Machine-learning estimates, not calculations

[surrogate r²SCAN+rVV10] TmAu(111) on a Cs2TeBr6(111) substrate (remark: this method failed a lab check: work of separation): work of separation = 1.6 J/m²
[surrogate r²SCAN+rVV10] RuAl(110) bonded to LaInO3(010) (remark: this method failed a lab check: a work of adhesion's change between two substrates): work of separation = 2.5 J/m²
[surrogate r²SCAN+rVV10] CuPd(110) on MgB-ended MgB2(10−14) (aluminium diboride structure) (remark: this method has passed no lab check, and failed one on pairs that react): work of separation = 3.2 J/m²
[surrogate r²SCAN+rVV10] CoGe2(111) on a Cr5B3(001) substrate: work of separation = 4.7 J/m²
[surrogate r²SCAN+rVV10] Cu(110) on a SiO2(100) [P41212] substrate (remark: this method failed a lab check: work of separation): work of separation = 2.1 J/m²
[surrogate r²SCAN+rVV10] Ni(100) on a monoclinic MoO2(100) substrate: work of separation = 2.3 J/m²
[surrogate r²SCAN+rVV10] CdP2(010) on a RbI(100) substrate: work of separation = 0.4 J/m²
[surrogate r²SCAN+rVV10] BaF2(110) on a TeO2(110) substrate: work of separation = 0.3 J/m²
[surrogate r²SCAN+rVV10] V3B4(001) on a LaSe(100) substrate: work of separation = 2.1 J/m²
[surrogate r²SCAN+rVV10] Pmmn CuTe(001) on I-42d CuAlSe2(101) (remark: this method failed a lab check: work of separation): work of separation = 0.2 J/m²
[surrogate r²SCAN+rVV10] HfB2(10-11) on a BAs(111)A substrate (remark: this method failed a lab check: work of separation): work of separation = 2.7 J/m²
[surrogate r²SCAN+rVV10] TaN(10-10) [P-62m] on a ZrSiS(001) substrate: work of separation = 2 J/m²